Estimates, from a fitted model

Columns: ML-estimated Young's modulus [GPa]; ML-estimated enthalpy of formation ΔH_f [eV/atom]
CuAs6Pt (Im-3) is 109 -0.21
Nb₁.₄Mn₁.₆ is 221 -0.15
BaAgCuSnS₄ (I222) is 50 -0.92
Zn₄CoPB₂ is 169 -0.20
BaEuSi is 43.0 -0.57
Mo0.4Pd0.6 is 253 -0.08
Bi2CuNd is 67 -0.61
CuSb₆S₁.₈Cr₀.₂O₁₆ (P1̄) is 51 -1.46
Ti₀.₄₁Zr₀.₅₉B₂ is 541 -1.08
Nb₅SiB₂ is 374 -0.70
Ca₂.₂₅Eu₁.₇₅Mg₃Si₄ is 87 -0.54
LaB₂ is 237 -0.55
ZnBPd (Cmcm) is 161 -0.29
YNi2Al is 127 -0.54
TaTiV is 106 -0.03
PrFe₇.₃Ga₄.₇ is 164 -0.27
Ti₀.₅₄Ta₀.₂₁₃₄Cr₀.₀₀₆₆V₀.₂₄C (Fm3̄m) is 482 -0.81
Hf₀.₄₇Fe₀.₅₃ is 206 -0.27
Zr2V8O9N (Fm-3m) is 243 -2.40
TiO0.2805N0.6545 is 390 -2.06
NdP₁₂ (Fm3̄m) is 70 -0.32
Ti₅Ni₄Ir is 127 -0.46
Nb₂SnN is 195 -0.72
Ti0.1Zr0.9B2 is 515 -1.06